Surrogate-model predictions for real and hypothetical materials

Ca2SnO4 [Pbam] by ML-r2SCANh -> static dielectric constant ε0 11.2
Y2Mg3Ga2O7 [F-43m, no. 216] by ML-r2SCANh -> static dielectric constant ε0 19.2
ZnLaFeWO6 [P2_1, no. 4] by ML-r2SCAN+U and HSE06 -> static dielectric constant ε0 23.9
rubidium selenide [P6_3/mmc, no. 194] by ML-r2SCAN and r2SCAN+rVV10 -> static dielectric constant ε0 8.8
CsPuSbO6 [Imma, no. 74] by ML-HSE06 -> static dielectric constant ε0 15.3
SbTe2F6 [P-1] by ML-r2SCAN+rVV10 and HSE06 -> static dielectric constant ε0 9.2
NaCr3Se3 [P6_3/m, no. 176] by ML-r2SCAN -> static dielectric constant ε0 13.6
NiNbO3 [C2/m, no. 12] by ML-r2SCAN -> static dielectric constant ε0 20.9